Approximate values from a learned model (not simulated directly).

| formula | functional | remark | threshold shift [V] |
|---|---|---|---|
| a-SiO2/(Ti,Dy)Ox/a-HfO2 (Ti:Dy = 75:25 in the interlayer) | ML-DFT (r2SCAN) | a learned potential made the glass; this method failed a lab check; the HfO2 is largely crystalline | -0.12 |
| a-SiO2/(Be,Ti)Ox/a-HfO2 (Be:Ti = 50:50 in the interlayer) | ML-DFT (r2SCAN) | a learned potential made the glass; this method failed a lab check; the HfO2 is largely crystalline | 0.03 |
| a-SiO2/(Zr,Al)Ox/a-HfO2 (Zr:Al = 75:25 in the interlayer) | ML-DFT (r2SCAN) | a learned potential made the glass; this method failed a lab check; the HfO2 is largely crystalline | -0.03 |
| a-SiO2/(Al,Rb)Ox/a-HfO2 (Al:Rb = 50:50 in the interlayer) | ML-DFT (r2SCAN) | a learned potential made the glass; this method failed a lab check; the HfO2 is largely crystalline | -1.02 |